# Approximate values from a learned model for possibly hypothetical materials (not calculations)

ML-r²SCAN run on CsAl3P6O20 (Aea2), (111) surface finished: E_surf = 1.0 J/m2